These calculated values have been blurred a little, so none is exact

baddeleyite-type HfO2, V_O defect in the first coordination shell of Sn on the Hf sublattice / approximate HSE06 / E(0/-1) − E_VBM: 4.48 eV